Estimates, from a fitted model

Columns: ML-estimated band gap [electron volts]; ML-estimated zero-frequency dielectric constant; ML-estimated θ_D [kelvins]
La₂MgO₄ = 5.06, 30, 452
Ca₃Cu₂Cl₂Te₄ = 1.18, 14, 197
AlLa₃S₇Sr = 3.07, 18, 290
Rb₂PdBr₄.₃Cl₁.₇ = 1.58, 8, 138
AuLa₂RbSe₄ = 1.83, 14, 184
Na₂ZnGe₁.₉₅Sn₀.₀₅Se₆ = 2.33, 9, 186
InZn₉AlO₁₂ = 3.13, 9, 438
Rb₂ZrCl₄Br₁.₈₅I₀.₁₅ = 3.50, 9, 157
Li2C0.98Nb0.02O3 = 6.19, 5.8, 515
Lu₂SrAl₁.₉₆B₀.₀₄O₇ = 6.18, 16, 545
MnCsRb₃PSb = 1.03, 11, 133
Fe₀.₈₉Zn₀.₁₁O = 1.77, 17, 455
Ba₁.₈₁₂F₀.₀₄H₂.₅₇₈Br = 3.13, 10, 227
CuBa₂O₃ = 1.35, 16, 334
Ba1.5Ca1.5Dy4O9 = 5.06, 21, 387
K₂.₂₇Dy₂Cu₁.₇₃S₅ = 2.14, 13, 266